Calculated results with some random noise added

{"compound": "monoclinic HfO2", "system": "one Al atom in place of a host Hf atom immediately neighbouring the O vacancy", "method": "approximate HSE06", "defect-pair binding energy for Al_Hf(-1) + v_O(+2) → Al_Hf–v_O(+1) [eV]": 1.31}